Surrogate-model predictions

At the ML-estimated DFT (r2SCAN) level, vacancy-mediated palladium diffusion on the titanium sublattice in rock-salt TiC shows a migration barrier of 4.07 eV.
According to ML-estimated hybrid DFT (HSE06), Mo migration by the interstitial mechanism in LaAlO3 (space group R-3c) (rhombohedral, charge +3) has a migration barrier of 2.68 eV.
According to ML-predicted hybrid DFT (HSE06), vacancy-mediated ruthenium diffusion on the silicon sublattice in Si (singly negative) has a migration barrier of 1.6 eV.
At the ML-predicted DFT (r2SCAN) level, sulfur diffusing interstitially in InP (singly positive) shows a migration barrier of 1.08 eV.
According to estimated DFT (r2SCAN), gold diffusing interstitially in ordered ferroelectric Hf$_{0.5}$Zr$_{0.5}$O$_{2}$ (singly positive) has a migration barrier of 1.28 eV.
According to ML-DFT (r2SCAN), germanium diffusing interstitially in tetragonal ZrO$_{2}$ (doubly positive) has a migration barrier of 1.73 eV.
According to ML-predicted DFT (r2SCAN), hydrogen diffusing interstitially in zinc-blende BAs (singly negative) has a migration barrier of 1.11 eV.
According to estimated DFT (r2SCAN), vacancy-mediated iodine diffusion on the tellurium sublattice in CdTe (triply positive) has a migration barrier of 1.24 eV.
According to surrogate DFT (r2SCAN), platinum diffusing interstitially in zinc-blende ZnS (doubly positive) has a migration barrier of 0.92 eV.
According to ML-estimated DFT (r2SCAN), Ru migration by the interstitial mechanism in MoS2 (space group P63/mmc) (bulk 2H, charge +2) has a migration barrier of 1.44 eV.
According to ML-predicted DFT (r2SCAN), Ga migration by the interstitial mechanism in Cu2O (space group Pn-3m) (cuprite, charge +3) has a migration barrier of 0.58 eV.
According to surrogate DFT (r2SCAN), vacancy-mediated arsenic diffusion on the carbon sublattice in diamond-cubic C (singly positive) has a migration barrier of 8.83 eV.